Surrogate-model predictions

crystal  symmetry  system  method  remark  (-1/-2) double acceptor level above the valence band [eV]
HfSiO4  I41/amd  In on Si's site next to In on Si's site  ML-HSE06 hybrid DFT  shallow levels aren't counted  1.35